Machine-learning estimates, not calculations

1. monoclinic hafnium(IV) oxide, substitutional Si impurity at the Hf site adjacent to a substitutional Br impurity at the O site (Si_Hf–Br_O): estimated HSE06 (remark: shallow levels aren't counted) transition level above valence band (-1/-2) 5.63 eV
2. gallium mononitride, H interstitial defect adjacent to a substitutional W impurity at the Ga site (H_i–W_Ga): estimated HSE06 (remark: shallow levels aren't counted) transition level above valence band (+3/+2) 0.87 eV
3. monoclinic zirconium(IV) oxide [P21/c], C interstitial defect adjacent to a substitutional Y impurity at the Zr site (C_i–Y_Zr): estimated HSE06 (remark: shallow levels aren't counted) transition level above valence band (0/-1) 3.32 eV